Learned estimates of DFT results for real and hypothetical materials (not calculations):

ML-r²SCAN predicts that Zr3Al6Sb2Pt (space group Cmcm) has a colour CIELAB (L*) of 78. ML-r²SCAN gives RhPdO4 (space group I4_1md) a colour CIELAB (L*) of 65.